Properties predicted by machine learning (not first-principles results):

MgNbPt2 [P4/mmm], Pt diffusion via vacancies, path: the easiest by ML-r2SCAN on a learned potential's paths -> migration barrier 2.09 eV
aluminum orthovanadate [I41/amd], Al diffusing interstitially, ion charge: 3, path: the easiest by ML-HSE06 on a learned potential's paths -> migration barrier 1.01 eV
Ni3(GaO3)2 [Pnnm], Ni diffusion via vacancies, ion charge: 2, path: the easiest by ML-r2SCAN+U on a learned potential's paths -> migration barrier 1.21 eV
Rb4CoO4 [P-1], O diffusion via vacancies, ion charge: -2, path: the easiest by ML-r2SCAN+U on a learned potential's paths -> migration barrier 0.86 eV
CdSiP2 [C2/c], Cd migration by the vacancy mechanism, charge: 2, path: the easiest by ML-r2SCAN on a learned potential's paths -> migration barrier 0.73 eV
Cu2CdSiTe4 [I-42m], Cu diffusing interstitially, ion charge: 1, path: the easiest by ML-r2SCAN+rVV10 on a learned potential's paths -> migration barrier 0.20 eV
TlNiAsO4 [R-3], As diffusion via vacancies, ion charge: 2, path: the easiest by ML-r2SCAN on a learned potential's paths -> migration barrier 1.58 eV
Ba2Mn2OS2F2 [I4/mmm], F diffusion via vacancies, ion charge: -1, path: the easiest by ML-HSE06 on a learned potential's paths -> migration barrier 0.52 eV
BaSnP2 [I-42d], Ba diffusing interstitially, ion charge: 2, path: the easiest by ML-HSE06 on a learned potential's paths -> migration barrier 0.47 eV
Sb2N2S [R-3m], S diffusion via vacancies, ion charge: -2, path: the easiest by ML-r2SCAN+rVV10 on a learned potential's paths -> migration barrier 1.30 eV
Al14InGaP16 [C2], Al diffusion via vacancies, ion charge: 3, path: the easiest by ML-r2SCAN on a learned potential's paths -> migration barrier 1.79 eV
Y8In5Au [I-4], Y diffusing interstitially, path: the easiest by ML-r2SCAN on a learned potential's paths -> migration barrier 0.73 eV
Gd2NiAs2 [P63/mmc], Ni diffusion via vacancies, path: the easiest by ML-r2SCAN on a learned potential's paths -> migration barrier 1.50 eV
W3Zn3N [Fd-3m], Zn diffusion via vacancies, path: the easiest by ML-r2SCAN on a learned potential's paths -> migration barrier 0.82 eV
Sc5Nb [F-43m], Sc migration by the vacancy mechanism, path: the easiest by ML-r2SCAN on a learned potential's paths -> migration barrier 0.45 eV
Sr3Al2O6 [I4/mmm], O migration by the vacancy mechanism, charge: -2, path: the easiest by ML-HSE06 on a learned potential's paths -> migration barrier 0.75 eV